A fitted model's guesses for possibly hypothetical materials

Ba2MgIn3As4 [P-4m2] by ML-r²SCAN → ω_p 3.84 eV
NbPd6Cu5 [Cmmm] by ML-r²SCAN → ω_p 3.84 eV
Al24Fe24Ir4Au [P-6] by ML-r²SCAN → ω_p 2.13 eV
BaGePd3 [Cmcm] by an ML model of the bands' velocities (r2SCAN, with PBEsol's spin-orbit correction) → ħω_p (r²SCAN) 3.20 eV